formula & space group & theory & ab-plane effective electron mass [m0] \\
\hline
F9Fr3HgNi2 & P-3m1 & ML-r2SCAN+U & 0.53 \\
Br7TeY3 & P3m1 & ML-r2SCAN+rVV10 & 1.19 \\
K2O2Pt & I4/mmm & ML-r2SCAN+rVV10 & 16.4 \\
BeGa2Te2 & I4_1/amd & ML-r2SCAN+rVV10 & 0.261 \\
Mg4O6Pd & R-3c & ML-r²SCAN & 2.21 \\
CaHInSn & P3m1 & ML-r2SCAN+rVV10 & 0.255 \\
SrTe(OH)2Br2 & P3m1 & ML-r²SCAN & 0.62 \\
Ba7Zn5Te4O24 & R-3 & ML-r²SCAN & 0.36 \\
As2Na4Zn & R-3m & ML-r2SCAN+rVV10 & 0.235 \\
Sr3ZnSnO6 & R-3c & ML-r²SCAN & 0.38 \\
AgAsRb2S4 & I-42m & ML-r²SCAN & 0.67 \\
Bi2CaRb2Yb & P-4m2 & ML-r2SCAN+rVV10 & 0.38 \\
Cl2I4Rb2Zr & I4/mmm & ML-r2SCAN+rVV10 & 1.14 \\
Be2Eu2GeO7 & P-42_1m & ML-r²SCAN & 30 \\
Cl9P2Rb3 & R32 & ML-r2SCAN+rVV10 & 1.17 \\
K3CaNi2F9 & P-3m1 & ML-r2SCAN+U & 12.0 \\